Values estimated by a neural network.

When Ti3Hg2 in P4/m is calculated with ML-DFT-r2SCAN, the elastic tensor component C11 is 163 GPa.

When Sc12Zn2Ni3Ag3 in Fm-3m is calculated with ML-DFT-r2SCAN, the elastic tensor component C11 is 125 GPa.

We ran ML-r2SCAN+U on orthorhombic Nb8Fe3B3Sb2O32 in Immm and found that its elastic tensor component C11 is 287 GPa.

We ran ML-DFT-r2SCAN on trigonal Cr9Mg3O2 in P-3m1 and found that its elastic tensor component C11 is 201 GPa.